Crystal & Method & Remark & Result \\
\hline
In0.1875Al0.25Ga0.5625As0.375P0.625/Al0.125Ga0.875As0.875Sb0.125 heterojunction on a (001) GaAs substrate & ML-HSE06+SOC & this method failed a lab check & barrier height for electrons going from In0.1875Al0.25Ga0.5625As0.375P0.625 to Al0.125Ga0.875As0.875Sb0.125 -0.20 eV \\
Zn0.0625Cd0.9375Te/Zn0.8125Cd0.1875Te on Zn0.75Mg0.25Te(110) & ML-HSE06+SOC & this method failed a lab check & barrier height for electrons going from Zn0.0625Cd0.9375Te to Zn0.8125Cd0.1875Te 0.32 eV \\
In0.4375Ga0.5625As0.625P0.375/In0.3125Al0.0625Ga0.625P heterojunction on a (001) GaAs substrate & ML-HSE06+SOC & this method failed a lab check & barrier height for electrons going from In0.4375Ga0.5625As0.625P0.375 to In0.3125Al0.0625Ga0.625P 0.41 eV \\
Al0.4375Ga0.5625As0.25P0.75/InxGa1−xP (x = 0.3125) heterojunction on a (001) AlAs0.125P0.875 substrate & ML-HSE06+SOC & this method failed a lab check & barrier height for electrons going from Al0.4375Ga0.5625As0.25P0.75 to In0.3125Ga0.6875P 0.18 eV \\
InxGa1−xAs (x = 0.375)/GaAs1−xPx (x = 0.375) heterojunction on a (001) InAs substrate & ML-HSE06+SOC & this method failed a lab check & barrier height for electrons going from In0.375Ga0.625As to GaAs0.625P0.375 0.30 eV \\
In0.1875Al0.5625Ga0.25Sb/In0.5Ga0.5As0.5Sb0.5 heterojunction on a (001) InP substrate & ML-HSE06+SOC & this method failed a lab check & barrier height for electrons going from In0.1875Al0.5625Ga0.25Sb to In0.5Ga0.5As0.5Sb0.5 -0.58 eV \\
GaAs1−xPx (x = 0.5625)/AlxGa1−xP (x = 0.1875) heterojunction on a (001) Al0.375Ga0.625P substrate & ML-HSE06+SOC & this method failed a lab check & barrier height for electrons going from GaAs0.4375P0.5625 to Al0.1875Ga0.8125P -0.11 eV \\
HgxMg1−xS (x = 0.5)/GaAs1−xSbx (x = 0.1875) heterojunction on a (001) AlP0.5625Sb0.4375 substrate & ML-HSE06+SOC & this method failed a lab check & barrier height for electrons going from Hg0.5Mg0.5S to GaAs0.8125Sb0.1875 0.39 eV \\
AlAs1−xPx (x = 0.3125)/AlxGa1−xAs (x = 0.25) heterojunction on a (001) GaAs substrate & ML-HSE06+SOC & this method failed a lab check & barrier height for electrons going from AlAs0.6875P0.3125 to Al0.25Ga0.75As 0.24 eV \\
InxGa1−xAs (x = 0.625)/In0.125Al0.625Ga0.25As0.3125Sb0.6875 heterojunction on a (001) In0.9375Ga0.0625P substrate & ML-HSE06+SOC & this method failed a lab check & barrier height for electrons going from In0.625Ga0.375As to In0.125Al0.625Ga0.25As0.3125Sb0.6875 1.03 eV \\
In0.125Al0.3125Ga0.5625N/Mg0.1875Zn0.8125O on AlN(0001) & ML-HSE06+SOC & this method failed a lab check & barrier height for electrons going from In0.125Al0.3125Ga0.5625N to Mg0.1875Zn0.8125O -0.10 eV \\
In0.25Ga0.75As0.4375P0.5625/Al0.875Ga0.125As0.8125P0.1875 heterojunction on a (001) InP substrate & ML-HSE06+SOC & this method failed a lab check & barrier height for electrons going from In0.25Ga0.75As0.4375P0.5625 to Al0.875Ga0.125As0.8125P0.1875 0.20 eV \\